Estimates for ideal, clean interfaces

surrogate r2SCAN+rVV10 gives PtTe(0001)/ScB$_2$(0001) a work of separation W$_{sep}$ of 2.19 J/m^2.